Neural-network predictions for real and hypothetical materials (not calculations):

Pd(001) on a Fe2P-type Pd2Si(0001) substrate by ML-r²SCAN+rVV10 (remark: this method failed a lab check) => work of separation (WoS) 3.54 J m⁻²
Y(0001) on TaSi2(11−21) (C40 structure) by ML-r²SCAN+rVV10 (remark: this method failed a lab check) => work of separation (WoS) 3.22 J m⁻²
Re(0001) on a CrB-type NbB(010) substrate by ML-r²SCAN+rVV10 (remark: this method failed a lab check) => work of separation (WoS) 4.94 J m⁻²
In(101) on a V-terminated aluminium diboride-type VB2(0001) substrate by ML-r²SCAN+rVV10 (remark: this method failed a lab check) => work of separation (WoS) 3.23 J m⁻²
Cu(111) on a rhombohedral trifluoride-type AlF3(11−20) substrate by ML-r²SCAN+rVV10 (remark: this method failed a lab check) => work of separation (WoS) 0.28 J m⁻²
Al(111) on an orthorhombic perovskite-type CaTiO3(001) substrate by ML-r²SCAN+rVV10 (remark: this method failed a lab check) => work of separation (WoS) 1.20 J m⁻²
Ni(001) on a TiSi-terminated Mn5Si3-type Ti5Si3(10−11) substrate by ML-r²SCAN+rVV10 (remark: this method failed a lab check) => work of separation (WoS) 4.41 J m⁻²
Re(0001) on an Al-terminated 211 MAX-type Ta2AlC(0001) substrate by ML-r²SCAN+rVV10 (remark: this method failed a lab check) => work of separation (WoS) 4.56 J m⁻²
CuZn(110) on a TiSi2(001) (C49 type) substrate by ML-r²SCAN+rVV10 (remark: this method failed a lab check) => work of separation (WoS) 2.65 J m⁻²
CuPd(110) on a rhombohedral oxyfluoride-type YOF(0001) substrate by ML-r²SCAN+rVV10 (remark: this method failed a lab check) => work of separation (WoS) 0.56 J m⁻²
CoAl(110) on YAlO3(001) (orthorhombic perovskite structure) by ML-r²SCAN+rVV10 (remark: this method failed a lab check) => work of separation (WoS) 1.63 J m⁻²
Sr(001) on LaOBr(001) (matlockite structure) by ML-r²SCAN+rVV10 (remark: this method failed a lab check) => work of separation (WoS) 0.31 J m⁻²